compound	symmetry	system	functional	remark	transition level above valence band (+1/0) [eV]
Ba3Al2Sb4	Pnma	barium self-interstitial	ML-r2SCAN+rVV10 with HSE06 band edges	further charges may be stable	1.1
Zn8Se7S	F-43m	sulfur self-interstitial	ML-HSE06	further charges may be stable	0.2
K2GeF6	P-3m1	oxygen incorporated on the fluorine sublattice	ML-HSE06	further charges may be stable	1.8
RbVO(P2O7)	P21/c	zirconium incorporated on the vanadium sublattice	ML-HSE06	further charges may be stable	1.1
TlNiMoO5	Cc	thallium self-interstitial	ML-r2SCAN with HSE06 band edges	further charges may be stable	1.8
CuBe3InS5	P1	beryllium-on-copper antisite defect	ML-HSE06	further charges may be stable	2.6
Rb2TiTeS2	Cmcm	S vacancy	ML-DD-RSH-CAM	further charges may be stable	1.8
Ba2As2TeO9	P-1	fluorine incorporated on the oxygen sublattice	ML-r2SCAN with HSE06 band edges	further charges may be stable	3.0
TaW17MoS35	Cm	molybdenum monovacancy	ML-r2SCAN with HSE06 band edges	further charges may be stable	0.1
BiCuSe2	Pnma	Bi on Cu's site	ML-r2SCAN+rVV10 with HSE06 band edges	further charges may be stable	1.0
LuBi2O4Br	P4/mmm	interstitial H	ML-HSE06	further charges may be stable	2.3
BaTi2O5	Pnma	interstitial hydrogen atom	ML-HSE06	further charges may be stable	3.8
BaAl2SiS6	P1	lanthanum incorporated on the barium sublattice	ML-HSE06	further charges may be stable	3.3
MgSn(BO3)2	R-3	N on O's site	ML-HSE06	further charges may be stable	1.5
Ag2TaNbO6	R3	oxygen self-interstitial	ML-HSE06	further charges may be stable	0.7
CuInGeS4	I-4	germanium monovacancy	ML-r2SCAN with HSE06 band edges	further charges may be stable	0.5